# ML estimates (not first-principles results)

Compound  Symmetry  Case  Functional  Remark  Result
Ti7InN8  P4/mmm  neutral N vacancy, N-rich  ML-r2SCAN  -  E_form 1.50 eV
(0001) Sn3PtO8 surface  P-31m  from the bulk band edges  ML-HSE06  -  E_vac − E_VBM 9.13 eV
Cu3Be2B3Te8  Pc  -  ML-r2SCAN+rVV10  -  E_f -0.07 eV per atom
double perovskite Ca2GdTaO6  -  -  ML-r2SCAN  -  κ_L (avg., isotopically pure, 300 K, r2SCAN-BTE) 2.60 W/mK
NiMn3O4  P2/m  -  ML-HSE06  -  estimated band gap 2.69 eV
La3MnGa3Ir2  P-62m  -  ML-r2SCAN  -  estimated band gap 0.00 eV
TiV3(PO4)6  R3  -  ML-r2SCAN+U  -  estimated band gap 0.74 eV
Hf3Lu in contact with a-SiO2  -  -  ML-r2SCAN  a learned potential made the glass; this method failed a lab check  Φ_m,eff 3.48 eV
AlxGa1−xSb (x = 0.375)–AlAs1−xSbx (x = 0.125) heterointerface, strained to InP (110)  -  -  ML-HSE06 + spin-orbit coupling  this method failed a lab check  band offset CBM(second layer) − CBM(first layer) 0.01 eV
MgTeIr2  P4/mmm  -  ML-r2SCAN  -  estimated band gap 0.00 eV
Sr2TiO4  P4_122  -  ML-r2SCAN+U  -  shear modulus μ 53 GPa
Fddd Sc2Se3(001) on Pm-3m LaAlO3(110)  -  -  ML-r2SCAN+rVV10  this method failed a lab check  work of separation 1.41 J/m^2
Mo2FeSn3  Pnma  (100) surface  ML-RPBE  -  energy of adsorption of OH (GGA-RPBE) -0.30 eV
ε-GaSe(0001)/GdTaO4(001)  -  -  ML-r2SCAN+rVV10 with HSE06 band edges  4f levels left out  band offset VBM(film) − VBM(substrate) 2.87 eV
Hf6AlC4O  P6_3/mmc  -  ML-r2SCAN, quasi-harmonic to first order  -  r²SCAN orientation-averaged coefficient of linear thermal expansion at 300 K 6.3 ×10⁻⁶ K⁻¹
Ba0.5Sr0.5Zr0.25Ti0.75O3–SrZrO3 heterointerface, strained to BiSc0.75Lu0.25O3 (001)  -  -  an ML model of a dielectric-dependent hybrid + spin-orbit coupling  this method failed a lab check  band offset VBM(first layer) − VBM(second layer) 0.71 eV
Y23Ir20  R-3m  -  ML-r2SCAN  -  E_f -0.88 eV per atom
amorphous Si38B30Sc16Al16 oxide  -  -  ML-r2SCAN  a learned potential made the glass  total dielectric constant (electronic + ionic) 5.82
(201) NiRh5Pt4 surface  P4/mmm  -  ML-r2SCAN  -  work function φ 5.17 eV
Sc2HfLa6  C2/m  -  ML-r2SCAN  -  estimated band gap 0.00 eV
Ra2Ti3O8  C2/m  -  ML-r2SCAN+rVV10  -  K_0 119 GPa
Cd3Ga11Sb2S17  P1  -  ML-PBEsol  -  K_0 38.2 GPa
GeSi2Te4SeS  I212121  (012) surface  ML-r2SCAN+rVV10  -  surface energy 0.45 J/m^2
Sr3Sc3SbSi2O14  P321  -  ML-r2SCAN+U  -  estimated band gap 4.75 eV